Within ML-r2SCAN with HSE06's shift, amorphous Sn20Nb9Se63Te8 (remark: a learned potential made the glass; this method failed a lab check) is found to have an estimated Tauc gap of 1.04 eV.